Ca8Ag2Ga (space group Cm); ML-DFT (r2SCAN); average imaginary part of the interband relative permittivity (800–2500 nm): 36.8
La3MgRh2AuIn2 (space group Amm2); ML-DFT (r2SCAN); average imaginary part of the interband relative permittivity (800–2500 nm): 39.6
YZrB4 (space group P6/mmm); ML-DFT (r2SCAN); average imaginary part of the interband relative permittivity (800–2500 nm): 5.2
Yb3SiAg (space group Pm-3m); ML-DFT (r2SCAN); average imaginary part of the interband relative permittivity (800–2500 nm): 31.3
SrYBeNi4P2 (space group Cccm); ML-DFT (r2SCAN); average imaginary part of the interband relative permittivity (800–2500 nm): 27.6
SbMn6O8(PO4) (space group F-43m); ML-r²SCAN+U; average imaginary part of the interband relative permittivity (800–2500 nm): 2.1
Au4Ge3P5 (space group Pc); ML-DFT (r2SCAN); average imaginary part of the interband relative permittivity (800–2500 nm): 12.4
CrSnSe2 (space group P21/m); ML-r²SCAN+rVV10; average imaginary part of the interband relative permittivity (800–2500 nm): 11.3
Sr2Cu3PdAs4 (space group P-4m2); ML-DFT (r2SCAN); average imaginary part of the interband relative permittivity (800–2500 nm): 30.6
ZrCu8Ga4 (space group I4/mmm); ML-DFT (r2SCAN); average imaginary part of the interband relative permittivity (800–2500 nm): 50.7
Ba3SiCl2 (space group Immm); ML-r²SCAN+rVV10; average imaginary part of the interband relative permittivity (800–2500 nm): 5.6
Pd3Pt4Al (space group I4/mmm); ML-DFT (r2SCAN); average imaginary part of the interband relative permittivity (800–2500 nm): 65.9
SrGaSb (space group Pnma); ML-r²SCAN+rVV10; average imaginary part of the interband relative permittivity (800–2500 nm): 9.8
Sc3Cu3O (space group Fd-3m); ML-DFT (r2SCAN); average imaginary part of the interband relative permittivity (800–2500 nm): 39.1
Y2HfCuTi3Ge2 (space group Amm2); ML-DFT (r2SCAN); average imaginary part of the interband relative permittivity (800–2500 nm): 29.8
La2MnNiGe4 (space group Amm2); ML-DFT (r2SCAN); average imaginary part of the interband relative permittivity (800–2500 nm): 32.7